Estimates, from a fitted model

Columns: ML-estimated fundamental band gap [eV]; ML-estimated highest phonon frequency [cm⁻¹]
Tl0.95Cr5Ag0.05S8 is 1.01 406
TeHg3Cl2O is 2.54 559
Tl2Si(AsSe3)2 is 1.46 423
Na1.2Y0.31Nb0.69Cl6 is 2.97 377
SnBi2O3F2 is 2.71 666
NaCdSb is 0.50 163
Ge0.97In2Li2S6Si0.03 is 3.44 460
ZnNi2S4 is 0.68 379
Dy6FeO10 is 2.71 648
Ge0.2Te0.16Pb0.8Se0.84 is 0.36 127
TbSI0.4Cl0.6 is 3.20 332
Cmcm Ta12O29 is 4.02 966
Hg2ZrCl2(SeS3)2 is 2.04 453
Mg2Sb is 0.50 250
Br2GaKO3Zn2 is 5.17 782
Li0.04Rb0.96F is 10.04 207